Predictions of a model fitted to DFT for real and hypothetical materials:

With ML-r²SCAN, we obtain for B1 Fe1 Y1 (P4/nmm, tetragonal) an orientation-averaged linear expansion coefficient α(300 K) of 8.6 ppm/K.
With ML-r²SCAN, we obtain for La1 O6 Tb3 (Ia-3, cubic) an orientation-averaged linear expansion coefficient α(300 K) of 6.9 ppm/K.
With ML-r2SCAN, quasi-harmonic to first order, we obtain for Nd2 S3 (P2/c, monoclinic) a r2SCAN-calculated average linear thermal expansivity at T = 300 K of 10.6 ppm/K.
Calculations on Be1 Sb2 Sr2 (Ibam, orthorhombic) with ML-r²SCAN yield an orientation-averaged linear expansion coefficient α(300 K) of 14.3 ppm/K.
With ML-r2SCAN+rVV10, quasi-harmonic to first order, we obtain for Ca1 Te1 (F-43m, cubic) a r2SCAN-calculated average linear thermal expansivity at T = 300 K of 4.9 ppm/K.
With ML-r2SCAN+U, we obtain for N2 Ni3 O8 (P2, monoclinic) an orientation-averaged linear expansion coefficient α(300 K) of 11.3 ppm/K.
With ML-r2SCAN, quasi-harmonic to first order, we obtain for B2 Si2 Tm1 (P4/mbm, tetragonal) a r2SCAN-calculated average linear thermal expansivity at T = 300 K of 8.2 ppm/K.
With ML-r²SCAN, we obtain for Ge1 Si15 Zr48 (P1, triclinic) an orientation-averaged linear expansion coefficient α(300 K) of 7.6 ppm/K.
With ML-r2SCAN, quasi-harmonic to first order, we obtain for Mg1 O6 Sr1 Te2 (Pnma, orthorhombic) a r2SCAN-calculated average linear thermal expansivity at T = 300 K of 13.3 ppm/K.
Calculations on B1 N1 Ti2 (P-6m2, hexagonal) with ML-r2SCAN, quasi-harmonic to first order yield a r2SCAN-calculated average linear thermal expansivity at T = 300 K of 6.4 ppm/K.
Calculations on Al3 Eu10 Li12 Sn19 Y2 (Immm, orthorhombic) with ML-r2SCAN, quasi-harmonic to first order yield a r2SCAN-calculated average linear thermal expansivity at T = 300 K of 17.5 ppm/K.
Calculations on Ni1 Pd3 (Pm-3n, cubic) with ML-r2SCAN, quasi-harmonic to first order yield a r2SCAN-calculated average linear thermal expansivity at T = 300 K of 13.0 ppm/K.